junction between MgS and AlP grown on InAs(001) | ML-HSE06 + spin-orbit coupling (remark: this method failed a lab check) | valence band offset of MgS with respect to AlP: -1.68 eV
Ta4MnNb2Ag [#132] | ML-r²SCAN | predicted VBM–CBM gap: 0.00 eV
cubic C(111)/orthorhombic KAs(010) interface | ML-r²SCAN+rVV10 with HSE06 band edges | valence band offset of C with respect to KAs: -1.15 eV
β-Al1.25In0.5Ga0.25O3/β-Al0.75In0.5Ga0.75O3 on β-AlInO3(010) | an ML model of a dielectric-dependent hybrid + spin-orbit coupling (remark: this method failed a lab check) | valence band offset of β-Al1.25In0.5Ga0.25O3 with respect to β-Al0.75In0.5Ga0.75O3: -0.18 eV
TaNi6Ge4 [P-62c], (0001) surface | ML-RPBE | RPBE ΔE_ads(*H): -0.61 eV
Ba2HoInTe5 [Cmc21], (100) surface, from the bulk band edges | ML-HSE (remark: 4f levels left out) | ionization energy: 4.94 eV
GeSi2S6 [#15], Al on the Si site, at the chemical potential limit most favorable to the defect | ML-r²SCAN+rVV10 with HSE06 band edges (remark: further charges may be stable) | defect formation energy at mid-gap: 0.25 eV
Ni(001) on MgAl2O4(001) | ML-r²SCAN+rVV10 with HSE06 band edges | Schottky barrier height for electrons: 3.18 eV
amorphous Si66H34 at 2.196 g/cm³ | ML-r²SCAN (remark: a learned potential made the glass) | εs: 13.2
CaSc2Au2 [#139] | ML-r²SCAN | bulk modulus B0: 73 GPa
AgMg2AlTe4 [#121], diffusion of interstitial Ag, ion charge: 1, path: the easiest | ML-HSE06 on a learned potential's paths | Em: 0.22 eV
TlSnScBr6 [#163] | ML-r²SCAN+rVV10 | predicted VBM–CBM gap: 2.65 eV
amorphous Sn78Ga22 oxide | ML-r²SCAN (remark: a learned potential made the glass) | εs: 14.1
Sr2InAlO5 [#62] | ML-r²SCAN | static dielectric constant ε0: 12.5
V2H on InAlP2(110) | ML-r²SCAN | specific interface energy γi: 0.62 J/m^2
Sn4O5 [#87] | ML-r²SCAN+U | direction-averaged coefficient of linear thermal expansion (CLTE) at 300 K: 12.0 ×10⁻⁶ K⁻¹